Se-In-Ge glass (21 at.% In and 11 at.% Ge, balance Se)
functional: ML-r2SCAN with HSE06's shift
remark: a learned potential made the glass; this method failed a lab check
estimated Tauc gap energy ET: 1.49 eV

Ag (elemental silver) (space group P63/mmc, hexagonal), platinum dissolved at low concentration
functional: ML-r2SCAN
heat of solution ΔH_sol from the pure element: 0.01 eV